Surrogate-model predictions

polar orthorhombic hafnia [Pca21], C_O–Na_i pair by surrogate HSE06 => E_bind for C_O⁰ + Na_i¹⁺ -> (C_O-Na_i)¹⁺ (> 0 is attractive) 0.39 eV
4H-SiC [P63mc], interstitial Cl next to interstitial Na by estimated HSE06 (remark: shallow levels aren't counted) => charge-state transition level (2+/0) referenced to the VBM 1.95 eV